# ML estimates for possibly hypothetical materials

When Ga7ScAs8 (space group F-43m) is calculated with ML-r²SCAN+rVV10 and r²SCAN, the electron polaron binding is 3 meV.